tetragonal ordered Mg₀.₇₅Zn₀.₂₅Te (#121), (110)-oriented surface
functional: ML-r²SCAN+rVV10
surface energy: 0.46 J/m2

amorphous Al₂₀Fe₅₁P₅Pd₂₄
functional: ML-DFT-r2SCAN
remark: a learned potential made the glass
formation energy E_f: -0.17 eV per atom

tetragonal Ti₂Mn₃Ni₈Ir₃ (#123), (110)-oriented surface
functional: ML-DFT-r2SCAN
sulfur adsorption energy calculated with the r²SCAN functional: -2.91 eV

AlTi4P3 (P63/mmc), (10-12) surface
functional: ML-DFT-PBEsol
work function φ: 3.71 eV